Machine-learning estimates, not calculations

At the ML-estimated r2SCAN+rVV10 level, PtSn(10-11)/BaB2Se6(001) (remark: this method failed a lab check: work of separation) shows a work of separation of 0.9 J m-2. According to ML-estimated r2SCAN+rVV10, Pm-3m CuAu3(110) on R-3m SrCN2(01-12) (remark: this method failed a lab check: work of separation) has a work of separation of 1.18 J m-2. At the ML-estimated r2SCAN+rVV10 level, Pnnm CrB4(101) on Fd-3m MgIn2S4(100) (remark: this method failed a lab check: work of separation) shows a work of separation of 1.29 J m-2. According to ML-estimated r2SCAN+rVV10, LaRu2(100)/MoO3(100) (remark: this method failed a lab check: work of separation) has a work of separation of 3.37 J m-2. At the ML-estimated r2SCAN+rVV10 level, P-6m2 WC(11-20) on Cmcm Pd3Te2(021) shows a work of separation of 2.95 J m-2. At the ML-estimated r2SCAN+rVV10 level, tetragonal GeO2(100)/GeSe(100) shows a work of separation of 0.32 J m-2. At the ML-estimated r2SCAN+rVV10 level, CaF2(111)/HfSe3(10-1) shows a work of separation of 0.44 J m-2. According to ML-estimated r2SCAN+rVV10, orthorhombic BaTiO3(010)/Bi2Al4O9(001) has a work of separation of 0.5 J m-2. According to ML-estimated r2SCAN+rVV10, Ni(111) on a W5Si3-type Mo5Si3(101) substrate (remark: this method has passed no lab check, and failed one on pairs that react) has a work of separation of 4.26 J m-2. According to ML-estimated r2SCAN+rVV10, Au(111)/CuCl(110) (remark: this method failed a lab check: work of separation) has a work of separation of 0.91 J m-2. According to ML-estimated r2SCAN+rVV10, InSb(110)/K2PtCl6(100) has a work of separation of 0.22 J m-2. According to ML-estimated r2SCAN+rVV10, ZnSe(110)/Ca3SiO(100) has a work of separation of 1.07 J m-2.